Output of a DFT surrogate for known or invented materials

We ran ML-r²SCAN on Ag8 Ca4 F32 Si3 Sn1 (P4/mmm, no. 123) and found that its Θ$_D$ is 251 K. We ran ML-r²SCAN on Y3LaSi2C (Immm) and found that its Θ$_D$ is 372 K. We ran ML-r²SCAN on Ag2 Fe1 Ta8 (P2/c, no. 13) and found that its Θ$_D$ is 257 K. We ran ML-r²SCAN+U on Ga3 O6 Ti1 (P1, no. 1) and found that its Θ$_D$ is 568 K. We ran ML-r²SCAN on RaGe(BO3)2 (R-3) and found that its Θ$_D$ is 446 K. When As1 Cu2 Fe2 Ga1 Pd2 (P$\bar{4}$m2, no. 115) is calculated with ML-r²SCAN, the Θ$_D$ is 264 K. We ran ML-r²SCAN on C5 Er1 Ta2 Zr2 (R3m, no. 160) and found that its Θ$_D$ is 594 K. When Ni2 Pt1 Si6 Sr1 Y7 (P4/mmm, no. 123) is calculated with ML-r²SCAN, the Θ$_D$ is 357 K. We ran ML-r²SCAN on Au3 Ba1 La1 (Cmcm, no. 63) and found that its Θ$_D$ is 147 K. When Fe4 Y3 (I4/mmm, no. 139) is calculated with ML-r²SCAN, the Θ$_D$ is 286 K. We ran ML-r²SCAN+U on vanadium fluorophosphate (V(PO$_4$)F) (P2$_1$, no. 4) and found that its Θ$_D$ is 561 K. When C2 Ca1 Ni1 O6 (R$\bar{3}$, no. 148) is calculated with ML-r²SCAN+U, the Θ$_D$ is 565 K.